Estimates, from a fitted model

# ML-estimated volume per atom V₀ [Å³]; ML-estimated linear expansion coefficient [10⁻⁶/K]; ML-estimated bulk modulus [gigapascals]
Ar2Re9Si21 = 13.93 8.3 200
GdSn6Ti6 [P6/mmm, #191] = 20.3 11.6 100
Ca2ZnSb2 = 28.0 15.5 43
Tl2ReF8 = 17.42 27.9 18
Ta0.9Ti0.1Se2 = 21.7 12.1 49
Sr(HoSe2)2 = 27.1 12.4 58
SmTm2B4O9 = 10.85 7.7 160
MgFe3S4O12 = 12.72 10.8 63